Estimates, from a fitted model

Columns: ML-estimated band gap [eV]; ML-estimated formation enthalpy [eV/atom]
YMoN3: 1.75 -0.99
AlHgInS4: 2.75 -0.81
Cs4Hg0.75Cd0.25S4HO0.5 [P21/c]: 2.30 -1.02
RbSc(TeO3)2: 3.92 -2.03
Ge0.8Sn0.2F2: 4.59 -2.17
InBi2S4I: 1.47 -0.48
Nb0.5Mo0.5N0.45O1.55: 1.07 -2.05
Sr0.91Eu0.09Fe12O19 [P63/mmc]: 1.96 -1.83